Rough figures, taken from calculations and perturbed at random.

With exchange and correlation described by approximate r2SCAN+rVV10 with HSE06 band edges, the CBO (PtSTe − WS2) for PtSTe on WS2 is 0.56 eV.
For a vertical CaFI/PtSSe heterostructure of monolayers, the CBO (CaFI − PtSSe) at the approximate r2SCAN+rVV10 with HSE06 band edges level of theory is about 1.87 eV.
The CBO (ZrSSe − In2Se3-up) that approximate r2SCAN+rVV10 with HSE06 band edges assigns to ZrSSe on In2Se3-up is about 0.52 eV.
Approximate r2SCAN+rVV10 with HSE06 band edges | a vertical PdSe2/WSe2 heterostructure of monolayers | CBO (PdSe2 − WSe2) | -0.12 eV
Method: approximate r2SCAN+rVV10 with HSE06 band edges; property: CBO (PbI2 − SbI3); structure: a vertical PbI2/SbI3 heterostructure of monolayers; value: about -0.08 eV.
The approximate r2SCAN+rVV10 with HSE06 band edges data give the CBO (WTe2 − PbI2) for a vertical WTe2/PbI2 heterostructure of monolayers as about 0.46 eV.
The table lists the approximate r2SCAN+rVV10 with HSE06 band edges CBO (HfS2 − MoSSe) for HfS2 on MoSSe as about -1.04 eV.
As for a vertical BiOCl/MoSSe heterostructure of monolayers, the CBO (BiOCl − MoSSe) with approximate r2SCAN+rVV10 with HSE06 band edges comes out at about -1.61 eV.
For a vertical TiNBr/Mo0.25W0.75Te2 heterostructure of monolayers (remark: unreliable, as it has next to no gap), we find the approximate r2SCAN+rVV10 with HSE06 band edges CBO (TiNBr − Mo0.25W0.75Te2) to be about -1.01 eV.
For the CBO (BiClTe − HfNCl) for a vertical BiClTe/HfNCl heterostructure of monolayers, the approximate r2SCAN+rVV10 with HSE06 band edges value is -0.23 eV.
